Formula, Symmetry, Method, Imaginary part of the interband dielectric function at 5 eV
Nb2Ta3Zn5, Ibam, ML-r2SCAN, 9.9
Sc2AgCr, P4/mmm, ML-r2SCAN, 6.11
orthorhombic La2ZnAl2, #65, ML-r2SCAN, 7.52
tetragonal Y3Cu3AgSbI7, #119, ML-r2SCAN+rVV10, 6.18
tetragonal Zn7SiSnRh, #129, ML-r2SCAN, 5.70
trigonal Ti8Ga2Se3N3, #164, ML-r2SCAN, 9.2
monoclinic NiSi4, #12, ML-r2SCAN, 12.0
tetragonal YCo2GeSi, #107, ML-r2SCAN, 8.32
CrAgZn4, C2/m, ML-r2SCAN, 5.24
hexagonal Sr2In6W3, #189, ML-r2SCAN, 7.18
monoclinic Au4Pt2Cu3, #12, ML-r2SCAN, 5.38
hexagonal Sc4SbAsC2, #187, ML-r2SCAN, 8.25
orthorhombic CaMg5Pd2, #71, ML-r2SCAN, 2.35
Zr6Co5Rh, Immm, ML-r2SCAN, 12.0
trigonal Y10Sc2Co11Sn2Ir, #164, ML-r2SCAN, 8.09
monoclinic Mn2Cu16As12Pd3Pt3, #14, ML-r2SCAN+rVV10, 7.98